A fitted model's guesses for materials that may not exist (not first-principles results).

Crystal, Symmetry, Functional, Resistivity times mean free path [×10⁻¹⁶ Ω m²]
Ca1 Ga1 Zn4, P6/mmm, ML-DFT-r2SCAN, 12
Co2 Ga5 Ni3 Y5, P-1, ML-DFT-r2SCAN, 25
Mn2 Pd3 Sr1, P213, ML-DFT-r2SCAN, 34
Ca2Rh3PdSn4, P-4m2, ML-DFT-r2SCAN, 14
Pt5Ga2Ge, Pbam, ML-DFT-r2SCAN, 20
Mn1 Ru1 Ti1 V1, P4mm, ML-DFT-r2SCAN, 17
Cu1 Nb1 Ni1 Rh1, Pmmm, ML-DFT-r2SCAN, 11
Cu3 Ge4 Mg1 Sc2, P-4m2, ML-DFT-r2SCAN, 22
Ge1 Ti1, P63/mmc, ML-DFT-r2SCAN, 30
ScTa5Ru6, Cmmm, ML-DFT-r2SCAN, 10
Ag4 Ge2 Sn2 Y3, Immm, ML-DFT-r2SCAN, 36
Mg12 Pd6 Y1, R-3m, ML-DFT-r2SCAN, 17
Ba2 N1 Pr1 Si1, Cmcm, ML-DFT-r2SCAN, 157
As1 Mg2, Fm-3m, ML-r2SCAN+rVV10, 16
IrS2 (iridium disulfide), C2/m, ML-DFT-r2SCAN, 42
Co1 Ir2 Rh1 Y6, R3, ML-DFT-r2SCAN, 36
Cr5 Cs1 Te12 V6, C2/m, ML-r2SCAN+rVV10, 146
Fe2 Ga1 Si1, Fm-3m, ML-DFT-r2SCAN, 9
Bi1 Ga1 Y2, R-3m, ML-DFT-r2SCAN, 36
As4 Hf1 Rh3 Zr3, Pm, ML-DFT-r2SCAN, 30
Ir3 S2 Sn2, R-3m, ML-DFT-r2SCAN, 27
Au6 Fe1 Pt5, Immm, ML-DFT-r2SCAN, 12
Ga4Sn5Mo4Rh5O4, Fmm2, ML-DFT-r2SCAN, 34
Au1 Sb2 Zr1, P21/m, ML-DFT-r2SCAN, 21